Estimated by a model fitted to DFT

| compound | symmetry | system | functional | remark | result |
|---|---|---|---|---|---|
| alpha-Al2O3 | R-3c | lithium-titanium pair (Li_Al–Ti_Al) | ML-predicted HSE | shallow levels aren't counted | (+2/+1) level relative to the valence band maximum 0.29 eV |
| cubic Sc2O3 | Ia-3 | Zr on Sc's site next to interstitial H | ML-estimated HSE | shallow levels aren't counted | (+2/0) level relative to the valence band maximum 3.4 eV |
| ZrO2 | P42/nmc | diffusion of interstitial aluminum, tetragonal, +1 charge state | estimated r²SCAN | - | migration barrier 1.64 eV |
| diamond cubic Si | Fd-3m | vacancy of Si next to interstitial Ni | ML-HSE | - | binding energy of the complex (neutral pair from neutral constituents, positive if bound) 1.33 eV |
| MgO | - | vacancy-copper pair (V_Mg–Cu_i) | ML-predicted HSE | - | binding energy of the complex (V_Mg⁰ + Cu_i⁺² → (V_Mg–Cu_i)⁺², positive if bound) 2.81 eV |
| CdTe | - | tantalum–vacancy pair moving on the cadmium sublattice, +1 charge state | ML-estimated r²SCAN | - | migration barrier 1.74 eV |
| monoclinic HfO2 | P21/c | tin-potassium pair (Sn_Hf–K_i) | surrogate HSE | - | binding energy of the complex (Sn_Hf⁻² + K_i⁺¹ → (Sn_Hf–K_i)⁻¹, positive if bound) 0.8 eV |
| BN | F-43m | C on N's site next to F on N's site | ML-predicted HSE | shallow levels aren't counted | acceptor ionization energy (0/-1) 4.61 eV |
| GaN | - | arsenic-hafnium pair (As_Ga–Hf_Ga) | ML-HSE | shallow levels aren't counted | (+3/+1) level relative to the valence band maximum 1.88 eV |
| SnO | P4/nmm | diffusion of interstitial carbon, tetragonal, neutral | ML-predicted r²SCAN | - | migration barrier 1.26 eV |
| monoclinic Ga2O3 | - | bromine-silicon pair (Br_O–Si_Ga) | ML-predicted HSE | - | binding energy of the complex (Br_O⁺¹ + Si_Ga⁺¹ → (Br_O–Si_Ga)⁺², positive if bound) -0.95 eV |
| ordered Hf0.5Zr0.5O2 | Pc | germanium-carbon pair (Ge_Zr–C_i), ordered alloy structure | ML-estimated HSE | - | binding energy of the complex (EF = Ev + Eg/2, positive if bound) 1.16 eV |